Machine-learning estimates, not calculations

formula; system; functional; result
m-HfO2; oxygen interstitial beside a Cu_i interstitial; estimated HSE06; reaction energy gain for Cu_i(+2) + O_i(+1) → Cu_i–O_i(+3) -0.01 eV
zinc-blende SiC; vacant Si site paired with one La atom in place of a host Si atom at nearest-neighbour distance; surrogate HSE06; binding energy (positive if they attract) (Fermi level at the conduction band's bottom) 0.97 eV